formula; symmetry; case; functional; remark; result
amorphous Si–Bi–B–Al–O (21.4 at.% Si, 5.7 at.% Bi, 5.7 at.% B, 2.9 at.% Al and 64.3 at.% O); -; -; ML-r2SCAN meta-GGA; a learned potential made the glass; static dielectric constant ε0 5.8
Hf2NbAl; Cmcm; (221) surface; ML-r2SCAN meta-GGA; -; surface energy per unit area 2.1 J m-2
Sr2ZrVO6; P2_1/c, monoclinic; -; ML-r2SCAN+U; -; mh 6 m₀
junction between In0.5Al0.5As0.75Sb0.25 and Al0.375Ga0.625As0.375Sb0.625 grown on InAs(110); -; -; ML-HSE06 + SOC; this method failed a lab check; CBO (Al0.375Ga0.625As0.375Sb0.625 − In0.5Al0.5As0.75Sb0.25) 0.2 eV
LaCu2Sb2 (010); Cmcm, orthorhombic; -; ML-r2SCAN+rVV10; -; surface energy per unit area 1.0 J m-2
VRhN; P-62m; -; ML-r2SCAN meta-GGA; -; heat of formation -0.7 eV/atom
La4SbSeS2; P2/m; -; ML-r2SCAN+rVV10; -; rigidity modulus 40 GPa
Mg3SnTe4; I-42m, tetragonal; -; ML-r2SCAN+rVV10; -; mh 0.7 m₀
YMg3; Fm-3m; -; ML-r2SCAN meta-GGA; -; electrical resistivity at 300 K 12 micro-ohm cm
WFeAl2Si2; Pmma, orthorhombic; -; ML-r2SCAN meta-GGA; -; heat of formation -0.2 eV/atom
La3VS6; P-1, triclinic; -; ML-r2SCAN+U and HSE06; -; ε∞ 6.3
DyGaSn; I422, tetragonal; -; ML-r2SCAN meta-GGA; 4f levels left out; estimated electronic band gap 0.0 eV
Ag2CoSiO4; Pc, monoclinic; -; ML-r2SCAN+U; -; estimated electronic band gap 0.9 eV
amorphous GaAsTe (atomic ratio Ga:As:Te = 11:7:82); -; -; an ML model of a learned potential; -; mass density (ρ) 5.6 g cm⁻³
Ba4GaGe3 (101); Pmm2, orthorhombic; -; ML-r2SCAN meta-GGA; -; surface energy per unit area 0.5 J m-2
film of LiCl(100) [Fm-3m] on HfO2(11-1) [P2_1/c]; -; -; ML-r2SCAN+rVV10 with HSE06 band edges; -; VBO (LiCl − HfO2) -0.4 eV